# Values estimated by a neural network for known or invented materials (not simulated directly)

Al(111) on Ta-ended Ta2B(001) (CuAl2 structure) was studied in ML-r²SCAN+rVV10 (remark: this method failed a lab check), where its work of separation equals 3.84 J/m². Within ML-r²SCAN+rVV10, tungsten(110) bonded to andalusite-type Al2SiO5(101) (remark: this method failed a lab check) is found to have a work of separation of 1.24 J/m². aluminum(111) bonded to rock salt-type zirconium nitride (110) was studied in ML-r²SCAN+rVV10 (remark: this method failed a lab check), where its work of separation equals 2.74 J/m². chromium(110) bonded to FeSi-type cobalt monosilicide (110) was studied in ML-r²SCAN+rVV10 (remark: this method failed a lab check), where its work of separation equals 3.96 J/m². Within ML-r²SCAN+rVV10, ruthenium aluminide (110) bonded to TiAl-terminated antiperovskite-type Ti3AlC(001) (remark: this method failed a lab check) is found to have a work of separation of 3.86 J/m². thallium(0001) bonded to matlockite-type lanthanum oxybromide (001) was studied in ML-r²SCAN+rVV10 (remark: this method failed a lab check), where its work of separation equals 0.26 J/m². titanium nitride (001) bonded to wolframite-type magnesium tungstate (010) was studied in ML-r²SCAN+rVV10 (remark: this method failed a lab check), where its work of separation equals 0.81 J/m². Cu3Au(111) bonded to rutile-type tin dioxide (100) was studied in ML-r²SCAN+rVV10 (remark: this method failed a lab check), where its work of separation equals 1.19 J/m². gold(001) bonded to rock salt-type calcium oxide (110) was studied in ML-r²SCAN+rVV10 (remark: this method failed a lab check), where its work of separation equals 1.37 J/m². tantalum(110) bonded to C40-type tantalum disilicide (10−11) was studied in ML-r²SCAN+rVV10 (remark: this method failed a lab check), where its work of separation equals 4.31 J/m². In(101) on YF3(111) (β-YF3 structure) was studied in ML-r²SCAN+rVV10 (remark: this method failed a lab check), where its work of separation equals 0.36 J/m². Ca(111) on MgTiO3(0001) (ilmenite structure) was studied in ML-r²SCAN+rVV10 (remark: this method failed a lab check), where its work of separation equals 2.05 J/m². Within ML-r²SCAN+rVV10, sodium(110) bonded to B-terminated rhenium diboride-type rhenium diboride (0001) (remark: this method failed a lab check) is found to have a work of separation of 1.48 J/m². gallium(010) bonded to delafossite-type PdCoO2(01−11) was studied in ML-r²SCAN+rVV10 (remark: this method failed a lab check), where its work of separation equals 2.20 J/m². ruthenium aluminide (110) bonded to indium oxide (11−20) (corundum type) was studied in ML-r²SCAN+rVV10 (remark: this method failed a lab check), where its work of separation equals 2.28 J/m². Within ML-r²SCAN+rVV10, Cu3Au(111) bonded to bixbyite-type scandium oxide (110) (remark: this method failed a lab check) is found to have a work of separation of 1.02 J/m².